Estimated by a model fitted to DFT

formula & symmetry & system & functional & remark & result \\
\hline
rutile SnO2 & P42/mnm & nearest-neighbor pair of Ti replacing a Sn atom and substitutional Nb on the Sn sublattice & ML-estimated HSE06 & shallow levels aren't counted & thermodynamic charge transition level (+2/+1) from the valence band 0.09 eV \\
bixbyite Y2O3 & - & S occupying one O site immediately neighbouring C at an interstitial site & ML-HSE06 & shallow levels aren't counted & thermodynamic charge transition level (+4/+2) from the valence band 2.39 eV \\
4H-SiC & P63mc & nearest-neighbor pair of Te substituting for C and a Sb_Si substitution & surrogate HSE06 & - & Fermi-level-dependent binding energy at mid-gap -1.46 eV \\
wurtzite ZnO & - & complex of rhenium on the zinc site and a tantalum atom occupying a zinc site & ML-HSE06 & - & energy lowering upon pairing, Re_Zn(+2) + Ta_Zn(+3) → Re_Zn–Ta_Zn(+5) -2.13 eV \\
diamond-cubic Ge & Fd-3m & complex of Sb at a Ge site and an extra, interstitial C atom & estimated HSE06 & shallow levels aren't counted & ε(+1/0) referenced to the valence band edge 0.43 eV \\
MgO & Fm-3m & C_i-O_i pair & ML-predicted HSE06 & - & binding energy (positive if they attract) (C_i(0) + O_i(-2) → C_i–O_i(-2)) 1.36 eV \\
2H-WSe2 & P63/mmc & Fe substituting for W and substitutional Ge on the W site on neighbouring sites & ML-HSE06 & - & energy gain upon Fe_W(0) + Ge_W(0) → Fe_W–Ge_W(0) 0 eV \\
monoclinic ZrO2 & P21/c & complex of an Ag_Zr substitution and Sr at a Zr site & ML-HSE06 & shallow levels aren't counted & transition level below conduction band (0/-1) 4.41 eV \\
polar orthorhombic HfO2 & - & interstitial Ni atom with charge +3 & ML-HSE06 & - & migration energy 2.83 eV \\
zinc-blende GaAs & - & complex of S at an As site and W on the Ga site & estimated HSE06 & shallow levels aren't counted & (+1/0) level measured from the valence band maximum 0.87 eV \\
Si & Fd-3m & Ag migration by the vacancy mechanism, diamond-cubic, on Si's site, paired with a vacancy of Si, charge +1 & estimated r2SCAN & - & hopping barrier for long-range diffusion 1.38 eV \\
α-quartz SiO2 & - & Te on O's site next to interstitial H & ML-HSE06 & - & neutral complex dissociation energy 0.83 eV \\
β-Ga2O3 & - & Ga on O's site next to interstitial F & ML-HSE06 & - & association energy for Ga_O(+5) + F_i(-1) → Ga_O–F_i(+4) 2.86 eV \\
zinc-blende BAs & - & Pd_int(+2) & ML-estimated HSE06 & - & migration energy 1.66 eV \\
zircon (ZrSiO4) & - & fluorine replacing an oxygen atom paired with a C_i interstitial & ML-predicted HSE06 & - & complex binding energy, F_O(+1) + C_i(+3) → F_O–C_i(+4) -0.99 eV \\
wurtzite AlN & P63mc & Al_i interstitial beside substitutional cadmium on the aluminum sublattice & ML-predicted HSE06 & - & binding energy (positive if they attract) (Cd_Al(-1) + Al_i(+1) → Cd_Al–Al_i(0)) 1.07 eV \\